| Crystal | Symmetry | Case | Theory | Remark | Result |
|---|---|---|---|---|---|
| Dy2MnTcO6(010) slab | P2_1/c, No. 14 | - | ML-DFT (r2SCAN) | 4f levels left out | ionization energy 4.44 eV |
| Sr2Al3CoSb4 | P-4m2, No. 115 | - | ML-DFT (r2SCAN) | - | energy of formation -0.43 eV/atom |
| Si1−xSnx (x = 0.125)–Si1−xGex (x = 0.9375) heterointerface on a (110) Ge substrate | - | - | ML-HSE06 with spin–orbit coupling | this method failed a lab check | hole barrier from the first layer into the second -0.37 eV |
| orthorhombic Mo2C(010) contact on orthorhombic Sr2Ge(100) | - | - | ML-r²SCAN+rVV10 with HSE06 band edges | this method failed a lab check | electron barrier 0.13 eV |
| SrCo2O4(100) slab | Fd-3m, No. 227 | - | ML-RPBE | - | adsorption energy of Cl by RPBE -0.92 eV |
| FeGaMg2(0001) slab | R-3m, No. 166 | - | ML-DFT (r2SCAN) | - | surface energy 0.96 J/m2 |
| LuPuO4(010) slab | C2/c, No. 15 | - | ML-r²SCAN+U | - | surface energy 0.94 J/m2 |
| MgIn2Si3Ni3Pt | P-3m1, No. 164 | - | ML-DFT (r2SCAN) | - | shear modulus 54 GPa |
| Ir2Zn | Pm-3m, No. 221 | - | ML-DFT (r2SCAN) | - | energy of formation -0.02 eV/atom |
| SnGe2O3S3 | R3, No. 146 | - | ML-hybrid DFT (HSE06) | - | estimated band gap 3.16 eV |
| MgMnP2Se4 | I-42m, No. 121 | Se-site vacancy, in the growth limit that most favours this defect | ML-r²SCAN+rVV10 with HSE06 band edges | further charges may be stable | formation energy with Fermi level in mid gap 2.02 eV |
| W(PO4)2 | Amm2, No. 38 | - | ML-hybrid DFT (HSE06) | - | electronic permittivity 3.05 |